A fitted model's guesses for real and hypothetical materials

Crystal  Method  Remark  Result
amorphous Si65Mg27Sr8 oxynitride with 8% N  ML-HSE06  a learned potential made the glass  predicted gap with tail states 4.82 eV
amorphous Si93Sc7 oxynitride with 40% N  ML-HSE06  a learned potential made the glass  predicted gap with tail states 4.23 eV
a-Si0.86Mg0.06Y0.05Al0.03O1.9  ML-r2SCAN  a learned potential made the glass  predicted gap with tail states 4.85 eV
a-La0.42Si0.22Sr0.21Y0.15O1.5  ML-HSE06  a learned potential made the glass  predicted gap with tail states 5.05 eV
amorphous Al35Sr33Si32 oxide  ML-HSE06  a learned potential made the glass  predicted gap with tail states 5.25 eV
amorphous silicon strontium titanium oxynitride (Si/(Si+Sr+Ti) = 0.48, Ti/(Si+Sr+Ti) = 0.03, N/(N+O) = 0.37)  ML-r2SCAN  a learned potential made the glass  predicted gap with tail states 2.67 eV
amorphous Al54Sb29Sr17 oxide  ML-HSE06  a learned potential made the glass  predicted gap with tail states 4.40 eV
amorphous Si75Ta25 oxynitride with 34% N  ML-HSE06  a learned potential made the glass  predicted gap with tail states 3.30 eV
a-Ge0.31Sb0.12Se0.57  ML-r2SCAN+D3  a learned potential made the glass  predicted Eg excluding tail states 1.55 eV
a-Si0.67Al0.22Sr0.11O1.78  ML-HSE06  a learned potential made the glass  predicted gap with tail states 5.67 eV
amorphous Al61Si30Ta9 oxide  ML-r2SCAN  a learned potential made the glass  predicted gap with tail states 4.10 eV
amorphous silicon strontium yttrium oxynitride (Y/(Si+Sr+Y) = 0.13, Sr/(Si+Sr+Y) = 0.12, N/(N+O) = 0.08)  ML-HSE06  a learned potential made the glass  predicted gap with tail states 5.00 eV
a-Ge0.17Te0.17S0.66  ML-r2SCAN+D3  a learned potential made the glass  predicted Eg excluding tail states 1.83 eV
a-Ge0.29Se0.22S0.49  ML-HSE06  a learned potential made the glass  predicted Eg excluding tail states 2.84 eV
a-Sb0.34S0.66  ML-r2SCAN+D3  a learned potential made the glass  predicted Eg excluding tail states 1.55 eV
a-Si0.07Sb0.05Se0.88  ML-r2SCAN+D3  a learned potential made the glass  predicted Eg excluding tail states 1.58 eV